Surrogate-model predictions

## monoclinic hafnium dioxide in P21/c, No. 14, pair made of a cadmium substitutional on hafnium and a selenium substitutional on oxygen
ML-HSE results
binding energy (positive if they attract) (Cd_Hf(-2) + Se_O(+2) → Cd_Hf–Se_O(0)): 1.95 eV